compound & space group & method & transverse sound speed [km/s] \\
\hline
CaZnSb₂ (calcium zinc antimonide) & I4/mmm & ML-r2SCAN+rVV10 & 2.2 \\